Estimates, from a fitted model

Columns: ML-estimated E_g [eV]; ML-estimated Young's modulus [GPa]; ML-estimated highest phonon frequency [cm⁻¹]; ML-estimated heat of formation [eV/atom]; ML-estimated melting point [kelvin]
TbP2O4Br: 3.8 61 970 -2.35 985
CeAg2P2S7: 2.1 43 580 -0.79 1100
Ir2Se3: 0.9 160 260 -0.37 1604
KHo(SeO3)Br2: 4.5 29 800 -2.11 1021
Si0.96Ge0.04C: 2.8 430 880 -0.35 2673
Ca6ZnPd3PtO12: 1.6 140 630 -2.17 1744
KAsPbSe4: 1.5 22 290 -0.50 728
P2Au2O: 1.1 64 720 -0.43 999
Lu0.4Pr0.6VO4: 3.4 120 900 -3.13 1964
Ru0.94Pt0.06Te2: 0.29 180 250 -0.41 1590
CuI2: 1.5 23 180 -0.23 649
Zn6Te5Br2: 2.3 44 220 -0.67 1184
Pr3Ir0.95Mo0.05O7: 0.54 160 700 -2.87 1967
Na3Zn(BS2)5: 3.1 32 940 -0.82 810
Sr2MnGe2S6C: 2.5 55 700 -1.09 1202
EuHg6Bi4Cl16O5: 3.2 32 530 -1.18 726
Cd0.08Ca0.92O: 6.0 180 420 -3.13 2550
K3Cd2Ge3I3Br10: 2.9 18 220 -1.05 604
Cs2RbYI6: 3.9 14 160 -1.74 965
K2.25Rb0.75ScO3: 4.0 49 580 -2.33 1255
PrSc0.9Fe0.1O3: 3.3 220 670 -3.74 2305
MnAl2PbS5: 2.5 52 480 -1.08 1303
NaInSiSe4: 2.7 28 440 -0.81 977
R32 Ba0.8Sr0.2Al2B2O7: 6.2 80 1300 -3.16 1730